Machine-learning estimates, not calculations

compound  space group  case  theory  result
monoclinic HfO2  P21/c  complex of carbon on the hafnium site and selenium on the oxygen site  ML-estimated HSE06  Fermi-level-dependent binding energy at the host's own trapped hole's level 2.31 eV
zinc-blende GaAs  -  first-neighbour pair formed by a single As vacancy and As occupying one Ga site  ML-HSE06  binding energy of the pair in charge state 0 1.47 eV
zinc-blende SiGe  -  vacant Si site adjacent to a single Al atom replacing Si, an ordered alloy  surrogate HSE06  binding energy (Fermi level at the valence band's top) 0.55 eV
β-Ga2O3  C2/m  extra, interstitial Mn atom beside substitutional Mg on the Ga sublattice  ML-predicted HSE06  neutral binding energy 3.45 eV
cubic diamond (C)  -  Cu_i-Cu_i complex  ML-HSE06  binding energy of the neutral pair 2.03 eV
2H-WS2  P63/mmc  F on S's site next to Ta on W's site  ML-predicted HSE06  stabilization energy of the pair in F_S(+1) + Ta_W(-1) → F_S–Ta_W(0) 0.96 eV
wurtzite AlN  P63mc  complex of a Si atom occupying an Al site and Sr in place of one Al atom  ML-predicted HSE06  stabilization energy of the pair in Si_Al(+1) + Sr_Al(-1) → Si_Al–Sr_Al(0) 0.74 eV
diamond cubic Si  Fd-3m  Te_Si-Fe_i complex  ML-predicted HSE06  binding energy (positive if they attract) (Te_Si(+1) + Fe_i(0) → Te_Si–Fe_i(+1)) 0.31 eV
quartz (SiO2)  P3221  K on Si's site next to interstitial F  estimated HSE06  association energy for K_Si(-2) + F_i(-1) → K_Si–F_i(-3) 0.1 eV
Ge-I  -  P at a Ge site paired with a Cl_i interstitial  estimated HSE06  energy lowering upon pairing, P_Ge(+1) + Cl_i(0) → P_Ge–Cl_i(+1) 0.31 eV
wurtzite GaN  -  1NN complex of an extra O atom between lattice sites with the Ga monovacancy  ML-estimated HSE06  equilibrium binding energy at mid-gap 2.24 eV
cuprite Cu2O  -  single C interstitial with Ti occupying one Cu site as its nearest neighbour  estimated HSE06  association energy for Ti_Cu(0) + C_i(-1) → Ti_Cu–C_i(-1) 1.93 eV
4H-SiC  P63mc  Mn at an interstitial site next to an interstitial Fe atom  surrogate HSE06  energy released by the reaction Fe_i(+1) + Mn_i(+2) → Fe_i–Mn_i(+3) -0.28 eV
rutile TiO2  -  substitutional Be on the Ti sublattice next to a V_Ti vacancy  ML-predicted HSE06  fixed-charge binding energy for Be_Ti(-2) + v_Ti(0) → Be_Ti–v_Ti(-2) 0.4 eV
α-Al2O3  -  O on the Al sublattice directly beside the Se_O substitutional defect  surrogate HSE06  binding energy of the pair in charge state -2 2.51 eV
sphalerite ZnTe  -  nearest-neighbor pair of interstitial F and As in place of one Zn atom  surrogate HSE06  pair binding energy at total charge -2 -0.21 eV
bixbyite In2O3  -  tantalum atom occupying an indium site beside phosphorus substituting for oxygen  surrogate HSE06  binding energy (positive if they attract) (between neutral defects) 1.7 eV
In0.5Ga0.5As, with In and Ga in alternate (001) planes (the real alloy is mostly random)  -  substitutional Sn on the Ga site and Ge on the Ga sublattice side by side  ML-estimated HSE06  complex binding energy with E_F at mid-gap -0.28 eV
cubic BAs  F-43m  Hf_B-Te_As complex  ML-HSE06  binding energy of the complex formed via Hf_B(+1) + Te_As(+1) + 2 e⁻ → Hf_B–Te_As(0) -0.16 eV
Hf0.5Zr0.5O2 in hafnia's polar orthorhombic form, with Hf and Zr in alternate (001) planes  -  Ti on Zr's site next to interstitial Co  estimated HSE06  binding energy with the Fermi level at the conduction band's bottom 0.23 eV
ZrSiO4  I41/amd  La on Zr's site next to Mg on Si's site  surrogate HSE06  binding energy of the complex formed via La_Zr(0) + Mg_Si(+1) → La_Zr–Mg_Si(+1) 0.74 eV
bixbyite Y2O3  -  interstitial Cl next to interstitial N  ML-HSE06  binding energy (positive if they attract) (between neutral defects) 1.04 eV
α-CaF2  -  N-on-F substitution immediately neighbouring O substituting for F  estimated HSE06  pair binding energy at total charge -3 -0.9 eV
zinc-blende CdTe  F-43m  empty Te lattice site with the Sc_Cd substitutional defect as its nearest neighbour  ML-predicted HSE06  binding energy of the +3 complex -0.65 eV